Machine-learning estimates, not calculations

crystal	symmetry	system	functional	rate-limiting migration barrier [eV]
HfO2	P21/c	+1 state of mobile interstitial Ni, monoclinic	surrogate r2SCAN	2.65